# Approximate values from a learned model for materials that may not exist

[ML-r²SCAN+rVV10] Na2ZrBi8Ru2Cl10 (C2/c): electron effective mass = 1.18 m_0